Estimates, from a fitted model

Columns: ML-estimated melting point [K]; ML-estimated bulk modulus [GPa]
CeTe1.665S0.185 = 1700 59
GdNiO2 = 2000 126
HfK2 = 760 8.9
PdK2C6N6 = 390 11.7
TiCsI3 = 980 13.4
SnHg3Br5 = 510 16.3
YAs2 = 1600 76
BeSiP2 = 2000 105